Surrogate-model predictions

{"formula": "L21 Co₂FeGa(100) on hexagonal Hf(0001)", "xc": "ML-r2SCAN+rVV10", "interface separation energy [J/m²]": 4.86}
{"formula": "α-Al(100) on C40 NbGe₂(10-11)", "xc": "ML-r2SCAN+rVV10", "interface separation energy [J/m²]": 2.46}
{"formula": "P63/mmc Co(0001) on Pm-3m PrCd(100)", "xc": "ML-r2SCAN+rVV10", "interface separation energy [J/m²]": 3.38}
{"formula": "hexagonal Ru(10-11) on orthorhombic Li₂PdO₂(001)", "xc": "ML-r2SCAN+rVV10", "remark": "this method failed a lab check: work of separation", "interface separation energy [J/m²]": 1.18}
{"formula": "P63/mcm Sc5Si3(0001) on Ccce AuSn4(001)", "xc": "ML-r2SCAN+rVV10", "interface separation energy [J/m²]": 2.27}
{"formula": "spinel Mg₂GeO₄(110) on cubic ScF₃(110)", "xc": "ML-r2SCAN+rVV10", "interface separation energy [J/m²]": 2.55}
{"formula": "hexagonal MgB₂(10-11) on hexagonal SrAgP(10-12)", "xc": "ML-r2SCAN+rVV10", "remark": "this method failed a lab check: work of separation", "interface separation energy [J/m²]": 1.42}
{"formula": "cubic LaPt₂(100) on orthorhombic BaNb₂O₆(021)", "xc": "ML-r2SCAN+rVV10", "remark": "this method failed a lab check: work of separation", "interface separation energy [J/m²]": 1.52}
{"formula": "γ′-Cu₃Al(100) on hexagonal BeO(10-10)", "xc": "ML-r2SCAN+rVV10", "remark": "this method failed a lab check: work of separation", "interface separation energy [J/m²]": 1.11}
{"formula": "C2/c GdNbO4(110) on I4/mmm Ca2ZnN2(110)", "xc": "ML-r2SCAN+rVV10", "interface separation energy [J/m²]": 1.37}
{"formula": "fcc Cu(111) on antiperovskite Ti₃AlC(100)", "xc": "ML-r2SCAN+rVV10", "interface separation energy [J/m²]": 3.17}
{"formula": "tetragonal NbP(103) on D88 Ti₅Si₃(10-10)", "xc": "ML-r2SCAN+rVV10", "interface separation energy [J/m²]": 3.83}
{"formula": "β-BaCu₄S₃(010) on orthorhombic AgCuS(001)", "xc": "ML-r2SCAN+rVV10", "interface separation energy [J/m²]": 0.54}
{"formula": "cubic FeNi₃(111) on columbite MgNb₂O₆(100)", "xc": "ML-r2SCAN+rVV10", "remark": "this method failed a lab check: work of separation", "interface separation energy [J/m²]": 0.81}
{"formula": "MAX-phase Ti₂GaN(0001) on cubic AlSb(111)A", "xc": "ML-r2SCAN+rVV10", "remark": "this method failed a lab check: work of separation", "interface separation energy [J/m²]": 3.06}
{"formula": "Pm-3m MgAg(110) on I4/mcm CuAl2(101)", "xc": "ML-r2SCAN+rVV10", "interface separation energy [J/m²]": 2.06}
{"formula": "rhombohedral SnSb₂Te₄(0001) on monoclinic YNbO₄(010)", "xc": "ML-r2SCAN+rVV10", "interface separation energy [J/m²]": 0.27}
{"formula": "orthorhombic BaB₂Se₆(001) on tetragonal Ga₂AsP(112) [zincblende (110)]", "xc": "ML-r2SCAN+rVV10", "interface separation energy [J/m²]": 0.27}
{"formula": "hexagonal MnAs(10-10) on cubic TiW(110) [bcc (110)]", "xc": "ML-r2SCAN+rVV10", "interface separation energy [J/m²]": 2.97}
{"formula": "hexagonal Ru(0001) on hexagonal Sc₅Ge₃(10-10)", "xc": "ML-r2SCAN+rVV10", "interface separation energy [J/m²]": 4.17}
{"formula": "P63/mmc TiSe(10-10) on P-6m2 NbN(10-11)", "xc": "ML-r2SCAN+rVV10", "interface separation energy [J/m²]": 2.03}
{"formula": "Fm-3m Rb2TeCl6(111) on P63/mmc InSe(0001)", "xc": "ML-r2SCAN+rVV10", "interface separation energy [J/m²]": 0.21}
{"formula": "β-MoTe₂(001) on CsCl-type NdCd(111)", "xc": "ML-r2SCAN+rVV10", "interface separation energy [J/m²]": 1.41}
{"formula": "rhombohedral Sb₂Te₃(0001) on cubic CuCl(110)", "xc": "ML-r2SCAN+rVV10", "interface separation energy [J/m²]": 0.28}